| crystal | symmetry | system | functional | remark | result |
|---|---|---|---|---|---|
| Na2La2Hf2Ti5O18 | P21212 | - | ML-DFT (r2SCAN) | - | distance to the next conduction band 0.02 eV |
| P21 HfZrO4(102) [ferroelectric hafnia (210)] on Ima2 Ca2Al2O5(010) | - | - | ML-r2SCAN+rVV10 | - | shortest distance across 1.82 Å |
| Ca2Al2Hf2O9 | Pbcn | hafnium on the calcium site, in the growth environment that most promotes this defect | ML-r2SCAN with HSE06 band edges | further charges may be stable | formation energy with Fermi level at valence band top (charge +2) -7.63 eV |
| LaPd3Zn2 | P4/mmm | - | ML-DFT (r2SCAN) | - | states at the Fermi level 0.424 per eV per atom |
| Y2PdGeSi | C2/m | - | ML-DFT (r2SCAN) | - | elastic constant (C33) 181 GPa |
| AlNi5 | Pnnm | - | ML-DFT (r2SCAN) | - | absorption of a small sphere in water (700 to 1350 nm) 3.72 μm²/μm³ |
| CsNaYb2Se4 | Cmmm | - | ML-DFT (r2SCAN) | - | highest plasma frequency 1.17 eV |
| Li2BaCr2O8 | R-3m | - | ML-r2SCAN shifted to the HSE06 gap | - | direct absorption at 589 nm 0.0 per μm |
| AuIr3 | I4/mmm | - | ML-DFT (r2SCAN) | - | reflectance (633 nm) 75.6 % |
| TiMoAu2 | Pmc21 | - | ML-DFT (r2SCAN) | - | daylight through a 10 nm film 16.2 % |
| Ge43Sb6Te51 glass | - | - | ML-r2SCAN+rVV10 | a learned potential made the glass | mean coordination 2.9 |
| Na2TmWO4(TaO4) | Ibca | - | ML-r2SCAN shifted to the HSE06 gap | - | efficiency of an ideal solar cell 0.5 μm thick by direct absorption 0.1 % |